{"formula": "CaSc5W2O12Cl5", "sg": "P-1, triclinic", "case": "(100) slab", "xc": "ML-r2SCAN+rVV10", "ionization potential [eV]": 7.90}
{"formula": "ordered Cd0.8Zn0.2Se", "sg": "I-4, tetragonal", "case": "(210) slab", "xc": "ML-r2SCAN+rVV10", "ionization potential [eV]": 5.94}
{"formula": "molybdenum nickel oxide (MoNi2O4)", "sg": "P2_1/m, monoclinic", "case": "(12-2) slab", "xc": "ML-r2SCAN meta-GGA", "ionization potential [eV]": 4.63}
{"formula": "AlNbReO6", "sg": "Cmmm", "case": "(100) surface", "xc": "ML-r2SCAN meta-GGA", "ionization potential [eV]": 5.52}